Machine-learning estimates, not calculations

1. monoclinic HfO2, Al_Hf-As_O pair: ML-predicted HSE06 Fermi-level-dependent binding energy at the host's own trapped hole's level 2.73 eV
2. monoclinic ZrO2 [P21/c], S_O substitutional defect and the Zr vacancy side by side: ML-HSE06 binding energy, neutral complex from neutral partners 5.05 eV
3. wurtzite AlN, Hf_Al-Sb_Al pair: estimated HSE06 defect-pair binding energy for Hf_Al(0) + Sb_Al(-1) → Hf_Al–Sb_Al(-1) 1.58 eV
4. beta-Ga2O3 [C2/m], F on O's site next to Mo on Ga's site: estimated HSE06 binding energy (positive if they attract) (F_O(+1) + Mo_Ga(+2) → F_O–Mo_Ga(+3)) -0.94 eV
5. bixbyite In2O3, single Na atom replacing In immediately neighbouring S substituting for O: ML-HSE06 (remark: shallow levels aren't counted) transition level for +2/0 relative to the VBM 1.79 eV
6. 4H-SiC, Be_Si-Sn_C pair: surrogate HSE06 (remark: shallow levels aren't counted) ε(+2/+1) referenced to the valence band edge 0.35 eV
7. α-Al2O3, Li_Al–V_Al complex [-5]: ML-estimated r2SCAN rate-limiting migration barrier 2.12 eV
8. A-type La2O3, Sn occupying one La site and the Hf-on-La substitution side by side: estimated HSE06 complex binding energy, Hf_La(-1) + Sn_La(-3) → Hf_La–Sn_La(-4) 0.38 eV
9. zinc-blende InP [F-43m], P vacancy paired with Ge on the In sublattice at nearest-neighbour distance: estimated HSE06 binding energy (positive if they attract) (Ge_In(+1) + v_P(-1) → Ge_In–v_P(0)) 0.59 eV
10. wurtzite GaN, nearest-neighbor pair of a Ga_i interstitial and beryllium in place of one gallium atom: surrogate HSE06 (remark: shallow levels aren't counted) CBM-referenced depth of ε(+2/0) 0.26 eV
11. rhombohedral LaAlO3 [R-3c], nearest-neighbor pair of a F_i interstitial and a Zn_La substitution: ML-estimated HSE06 (remark: shallow levels aren't counted) E(-2/-4) − E_VBM 5.2 eV
12. Si-I, Te on Si's site next to interstitial Na: surrogate HSE06 (remark: shallow levels aren't counted) +2/+1 thermodynamic level (from VBM) 0.36 eV